Ba2TiO4 (space group Fmm2) / ML-DFT (PBEsol) / estimated band gap E_g: 2.27 eV
monolayer WS2 on Y(0001) / ML-r²SCAN+rVV10 / unrelaxed interfacial cleavage energy: 1.77 J m-2
W3Ni on amorphous HfO2 / ML-r2SCAN meta-GGA (remark: a learned potential made the glass) / work of separation with slabs frozen at the interface geometry: 2.76 J m-2
monolayer tin disulfide/lead(111) interface / ML-r²SCAN+rVV10 / unrelaxed interfacial cleavage energy: 0.50 J m-2
CaLaInAl (space group F-43m, no. 216) / ML-r2SCAN meta-GGA / bulk modulus B: 45.7 GPa
BeCd3H8Se8 (space group Cm, no. 8) / ML-r2SCAN meta-GGA / heat of formation: -0.40 eV per atom
Sr2PdAg (space group P21/m, no. 11) / ML-r2SCAN meta-GGA / bulk modulus B: 36.2 GPa
amorphous Zn66Cu16In15Sn3 oxide / ML-r²SCAN+rVV10 (remark: a learned potential made the glass) / elastic modulus: 94 GPa
Ti2Nb3Zn2 (space group C2/m) / ML-r2SCAN meta-GGA / plasma frequency ω_p: 3.47 eV
Cu2ZrSn (space group Fm-3m, no. 225) / ML-r2SCAN meta-GGA / heat of formation: -0.18 eV per atom
SrIrAgZn (space group Cmmm, no. 65) / ML-r2SCAN meta-GGA / estimated band gap E_g: 0.00 eV
Ta3SiC (space group Pm-3m), (211) surface / ML-r2SCAN meta-GGA / r²SCAN adsorption energy of H: -0.88 eV
marcasite-type copper diselenide (101)/hexagonal BaAgSb(10-10) stack / ML-r²SCAN+rVV10 with HSE06 band edges (remark: this method failed a lab check) / electron injection barrier: 0.77 eV
(0001)-oriented CsPrCd2Te2S2 surface (space group R-3m, no. 166) / ML-r²SCAN+rVV10 / surface energy σ: 0.39 J m-2
LaCr2SnF13 (space group P4/mbm, no. 127), temp. 300 K / ML-r²SCAN+U / isotopically pure κ_ph: 1.81 W/mK
CaSeBi2 (space group I-42d, no. 122) / ML-HSE06 hybrid DFT / estimated band gap E_g: 0.00 eV
silver(111) on B-terminated yttrium diboride (0001) / ML-r²SCAN+rVV10 (remark: this method failed a lab check) / ideal work of separation: 2.92 J m-2
LaSc0.5Ga0.5O3–LaSc0.5Al0.5O3 heterointerface, (001) orientation, at the in-plane lattice constant of SrSnO3 / an ML model of a dielectric-dependent hybrid+SOC (remark: this method failed a lab check) / band offset CBM(LaAl0.5Sc0.5O3) − CBM(LaGa0.5Sc0.5O3): -0.25 eV
amorphous Ca68Al13Ta11Lu8 oxide / ML-r²SCAN+rVV10 (remark: a learned potential made the glass) / energy of formation: -3.23 eV per atom
CsAgZrSe3 (space group P21/m) / ML-r²SCAN+rVV10 / effective mass of electrons: 0.85 mₑ
L12 CuAu3(111)/orthorhombic lanthanum yttrium oxide (100) stack / ML-r²SCAN+rVV10 with HSE06 band edges (remark: this method failed a lab check) / electron injection barrier: 3.54 eV
GaSb0.6875As0.3125–In0.125Al0.1875Ga0.6875As heterointerface, (001) orientation, at the in-plane lattice constant of GaAs / ML-HSE06+SOC (remark: this method failed a lab check) / band offset CBM(In0.125Al0.1875Ga0.6875As) − CBM(GaAs0.3125Sb0.6875): -0.17 eV
titanium cobalt antimonide (TiCoSb) (space group F-43m, no. 216), substitutional Sn on the Sb site / ML-r²SCAN with HSE06 band edges (remark: further charges may be stable) / (0/+) thermodynamic transition level above the valence band edge: 0.16 eV
(001)-oriented Sc3MoC4 surface (space group Immm, no. 71) / ML-r2SCAN meta-GGA / surface energy σ: 1.91 J m-2
HgSn4S5 (space group I4/m, no. 87) / ML-r²SCAN+rVV10 / shear modulus: 26.7 GPa
CaGdTh(PO4)3 (space group P1, no. 1) / ML-r2SCAN meta-GGA / shear modulus: 48.5 GPa
(10-10)-oriented GdPd3 surface (space group P63/mmc, no. 194) / ML-r2SCAN meta-GGA / surface energy σ: 1.48 J m-2
(110)-oriented Mg2InN surface (space group Cmcm, no. 63) / ML-RPBE / RPBE adsorption energy of H: -0.38 eV
amorphous (Al2O3)0.548(Ta2O5)0.191(SiO2)0.261 / ML-r2SCAN meta-GGA (remark: a learned potential made the glass) / estimated gap with tail states: 3.91 eV
(011)-oriented ZrPdSb surface (space group Pnma, no. 62) / ML-r2SCAN meta-GGA / surface energy σ: 1.21 J m-2
TiZnAl17As19 (space group P1), at 300 K / ML-r²SCAN+rVV10 / isotopically pure κ_ph: 33 W/mK
Ba3SrIrO6 (space group Cc, no. 9) / ML-r2SCAN meta-GGA / bulk modulus B: 93 GPa